# Neural-network predictions for real and hypothetical materials

| Formula | Symmetry | Method | Result |
|---|---|---|---|
| HfTi3RuPt2 | P-3m1 | ML-r²SCAN | reflectance (450 nm) 51 % |
| Cs2AgBi | P-1 | ML-r2SCAN+rVV10 and r2SCAN | highest polar longitudinal frequency 162 cm-1 |